Formula, Symmetry, Functional, Remark, Highest phonon wavenumber at q = 0 (without LO–TO splitting) [cm-1]
Si3Ag2As2Au6S13, P-1, ML-DFT (r2SCAN), without LO-TO splitting, 571
Ca4OF6, P42/nmc, ML-DFT (r2SCAN), without LO-TO splitting, 491
In2AcF8, C2/m, ML-r2SCAN+rVV10, without LO-TO splitting, 465
ZnGa2GeN4, I-42m, ML-r2SCANh, without LO-TO splitting, 741
LiSc2H2C4S2N7, C2, ML-DFT (r2SCAN), without LO-TO splitting, 3198
K2TiF5, Pnma, ML-r2SCAN+U, without LO-TO splitting, 578
Na4LiMn8O20, Pca21, ML-PBEsol+U, without LO-TO splitting, 770
Y2CoPtO6, P21/c, ML-r2SCAN+U, without LO-TO splitting, 633
HgBe4O3, P2/c, ML-r2SCAN+rVV10, without LO-TO splitting, 1131
BiSb9Au2, P-3m1, ML-r2SCAN+rVV10, without LO-TO splitting, 159
Ga2S3, C2/m, ML-r2SCAN+rVV10, without LO-TO splitting, 418
Sc4SiS4, Cc, ML-r2SCAN+rVV10, without LO-TO splitting, 399
Y2MnS4, Fd-3m, ML-DFT (r2SCAN), without LO-TO splitting, 332
Pb3O(SbO3)F, Pbcm, ML-r2SCAN+rVV10, without LO-TO splitting, 644
CuHg2GaSe4, I-4, ML-DFT (r2SCAN), without LO-TO splitting, 234
Th2N2S, P63/m, ML-DFT (r2SCAN), without LO-TO splitting, 578
Ba7Y6SF30, R-3, ML-DFT (r2SCAN), without LO-TO splitting, 472
Ag6NiF8, R-3, ML-DFT (r2SCAN), without LO-TO splitting, 397
Mg6ZnO7, R-3, ML-hybrid DFT (HSE06), without LO-TO splitting, 613
ZnSiSe3, C2/m, ML-r2SCAN+rVV10, without LO-TO splitting, 476
BaLaAs2S6, P21/c, ML-r2SCAN+rVV10, without LO-TO splitting, 417
K2MgZnF6, Fm-3m, ML-DFT (r2SCAN), without LO-TO splitting, 522
La3Mo2W2S12, P3c1, ML-r2SCAN+rVV10, without LO-TO splitting, 448
GdAl(CN)6·4H2O, Cmcm, ML-r2SCAN+rVV10, without LO-TO splitting, 3775